Estimates, from a fitted model

# ML-estimated band gap [electronvolts]; ML-estimated volume per atom V₀ [Å³]; ML-estimated high-frequency relative permittivity
H$_{0.5}$POS = 3.82 17.82 3.6
Pb0.4Ca0.3Sr0.3Mo0.99W0.01O4 = 3.49 14.21 4.3
Ba$_3$Nb$_2$Cu$_6$O$_{14}$ = 1.84 13.13 5.1
HoGd2O4Cl = 5.20 16.58 3.8
orthorhombic Rb$_2$Li$_{0.25}$Ag$_{0.75}$I$_3$ (Pnma, no. 62) = 3.76 41.8 3.2
CsZn2BBr2O3 = 5.95 24.0 2.6
LiSbSe$_2$O$_6$ = 4.24 13.52 3.5
Rb$_4$I$_2$O$_9$ = 3.34 18.94 2.6
cubic Gd$_2$Ir$_2$S$_7$ (Fd$\bar{3}$m, no. 227) = 1.24 19.10 10
KCdHCO$_3$ = 4.18 13.84 2.8
Ag$_2$In$_2$GeTe$_{0.2}$Se$_{5.8}$ = 1.50 26.2 7.3
Cu2MnBr4 (I-42m) = 3.44 26.2 3.9
CsYS$_3$O$_8$ = 5.16 16.82 2.8
Ca$_2$TiPtO$_6$ = 1.93 11.23 5.9
Co$_{0.05}$C$_{0.95}$ = 2.57 8.82 6.2
Sr$_8$P$_3$N$_7$O$_{18}$ = 3.98 13.98 2.8